Machine-learning estimates for known or invented materials (not calculations).

Na3ZnCu2Sn2S4F3 (P-1); ML-r2SCAN + spin-orbit coupling; SOC-induced conduction-band spin splitting 0.0 meV
SrMgCuSi2P5 (Fmm2); ML-r2SCAN; ionic contribution to the dielectric constant 6.1
Na3PaS4 (Cmmm); ML-r2SCAN+rVV10 shifted to the HSE06 gap; E_onset (direct absorption, α = 10/μm) 3.29 eV
CrTiNbO6 (P-31c); ML-r2SCAN+U; m_h* (ab plane) 6.8 m₀
CsTaAl2O6 (Pmn21); ML-r2SCAN shifted to the HSE06 gap; Abbe number V_d 46.6
HgCd2Te2Se (Cm), absolute temperature 300 K; ML-r2SCAN+rVV10; thermal-conductivity-weighted median phonon group velocity 1.37 km s⁻¹
In0.125Al0.375Ga0.5As0.125P0.875/AlGaP (75% Al) grown on AlP(001); ML-HSE06 + spin-orbit coupling; estimated energy gap of In0.125Al0.375Ga0.5As0.125P0.875 2.02 eV
SnSm2O4 (C2/c); ML-r2SCAN+rVV10; 33 component of the elastic stiffness tensor in Voigt notation 151 GPa